Estimated by a model fitted to DFT

Q: What does surrogate r²SCAN+rVV10 give for Pbcn Mo2C(101) on P63/mmc Tl(0001)?
A: The work of separation is 2.02 J/m².

Task: estimate the surrogate r²SCAN+rVV10 result for TiC(100) (Fm-3m)/ZnS(100) (F-43m) (remark: this method failed a lab check: work of separation).
Answer: work of separation 0.73 J/m²

Q: What does surrogate r²SCAN+rVV10 give for TaS₃(10-2) (P2₁/m)/Ca₄Sb₂O(001) (I4/mmm) (remark: this method failed a lab check: work of separation)?
A: The work of separation is 0.39 J/m².

Task: estimate the surrogate r²SCAN+rVV10 result for I4/mcm W2B(101) on P4/mmm CuAu(001).
Answer: work of separation 4.6 J/m²

Task: estimate the surrogate r²SCAN+rVV10 result for MoSi₂(110) (I4/mmm)/Mo₃Si(111) (Pm-3n).
Answer: work of separation 4.13 J/m²

Q: What does surrogate r²SCAN+rVV10 give for TiRe(110) (Pm-3m)/HfSiO₄(110) (I4₁/amd) (remark: this method failed a lab check: work of separation)?
A: The work of separation is 1.79 J/m².

Q: What does surrogate r²SCAN+rVV10 give for TaGe₂(0001) (P6₂22)/IrSi(101) (Pnma)?
A: The work of separation is 2.91 J/m².

Task: estimate the surrogate r²SCAN+rVV10 result for C(100) (Fd-3m)/AgGaSe₂(101) (I-42d).
Answer: work of separation 1.71 J/m²

Q: What does surrogate r²SCAN+rVV10 give for Nb₂Se(001) (C2/m)/Th(110) (Fm-3m)?
A: The work of separation is 1.81 J/m².

Task: estimate the surrogate r²SCAN+rVV10 result for InGaSb₂(001) (P-4m2) [zincblende (100)]/Li₃Sb(100) (Fm-3m).
Answer: work of separation 1.54 J/m²

Q: What does surrogate r²SCAN+rVV10 give for TaNi₂(001) (I4/mmm)/TaSe₃(10-1) (P2₁/m)?
A: The work of separation is 1.73 J/m².

Q: What does surrogate r²SCAN+rVV10 give for WC(10-10) (P-6m2)/Cu₃Sn(100) (Pmmn)?
A: The work of separation is 2.74 J/m².

Task: estimate the surrogate r²SCAN+rVV10 result for Si(100) (Fd-3m)/AlO₂H(100) (Pnma).
Answer: work of separation 0.71 J/m²

Task: estimate the surrogate r²SCAN+rVV10 result for Mo₃Si(100) (Pm-3n)/BaNiO₃(11-20) (P6₃/mmc) (remark: this method failed a lab check: work of separation).
Answer: work of separation 3.51 J/m²

Task: estimate the surrogate r²SCAN+rVV10 result for Ga₂O₃(0001) (R-3c)/ZnTiO₃(0001) (R-3).
Answer: work of separation 2.32 J/m²

Q: What does surrogate r²SCAN+rVV10 give for PtTe(0001) (R-3m)/Al(100) (Fm-3m)?
A: The work of separation is 0.85 J/m².

Task: estimate the surrogate r²SCAN+rVV10 result for CoSi(100) (P2₁3)/TiRe(110) (Pm-3m).
Answer: work of separation 4.77 J/m²

Task: estimate the surrogate r²SCAN+rVV10 result for YB₄(110) (P4/mbm)/PrOCl(001) (P4/nmm) (remark: this method failed a lab check: work of separation).
Answer: work of separation 0.74 J/m²

Task: estimate the surrogate r²SCAN+rVV10 result for Ru(10-11) (P6₃/mmc)/ZnSe(110) (F-43m) (remark: this method failed a lab check: work of separation).
Answer: work of separation 2.13 J/m²

Task: estimate the surrogate r²SCAN+rVV10 result for Pt₂Ge₃(201) (Pnma)/K₂PdCl₄(201) (P4/mmm) (remark: this method failed a lab check: work of separation).
Answer: work of separation 0.52 J/m²

Q: What does surrogate r²SCAN+rVV10 give for YPt₂(110) (Fd-3m)/CdP₂(100) (Pna2₁) (remark: this method failed a lab check: work of separation)?
A: The work of separation is 2.05 J/m².

Q: What does surrogate r²SCAN+rVV10 give for Sb₂TeSe₂(0001) (R3m)/Pd₃P₂S₈(0001) (P-3m1)?
A: The work of separation is 0.16 J/m².

Q: What does surrogate r²SCAN+rVV10 give for Al₃Sc(111) on 4H-type SiC(10−10) (remark: this method failed its lab check)?
A: The work of separation is 2.98 J/m².

Q: What does surrogate r²SCAN+rVV10 give for Al₂O₃(100) (C2/m)/AlInAs₂(112) (P-4m2) [zincblende (110)]?
A: The work of separation is 0.38 J/m².

Q: What does surrogate r²SCAN+rVV10 give for Fm-3m Rh(100) on P4/mmm TaRu(101)?
A: The work of separation is 5.61 J/m².

Task: estimate the surrogate r²SCAN+rVV10 result for Cmcm Pd3Te2(010) on P4/mmm NbIr(110).
Answer: work of separation 3.23 J/m²

Task: estimate the surrogate r²SCAN+rVV10 result for PaN(111) (Fm-3m)/Rh₂P(111) (Fm-3m).
Answer: work of separation 4.19 J/m²

Task: estimate the surrogate r²SCAN+rVV10 result for SrPd₅(0001) (P6/mmm)/AlF₃(0001) (R-3c) (remark: this method failed a lab check: work of separation).
Answer: work of separation 0.84 J/m²

Task: estimate the surrogate r²SCAN+rVV10 result for Co₂MnGa(100) (Fm-3m)/Na₂Se(111) (Fm-3m) (remark: this method failed a lab check: work of separation).
Answer: work of separation 0.7 J/m²

Q: What does surrogate r²SCAN+rVV10 give for Pm-3m VRh3(110) on F-43m SiC(110) (remark: this method failed a lab check: work of separation)?
A: The work of separation is 3.81 J/m².

Q: What does surrogate r²SCAN+rVV10 give for I4/m Hf5Te4(110) on Fm-3m NaI(100) (remark: this method failed a lab check: work of separation)?
A: The work of separation is 0.34 J/m².

Task: estimate the surrogate r²SCAN+rVV10 result for TiAl(101) (P4/mmm)/WSe₂(0001) (P6₃/mmc) (remark: this method failed a lab check: work of separation).
Answer: work of separation 0.84 J/m²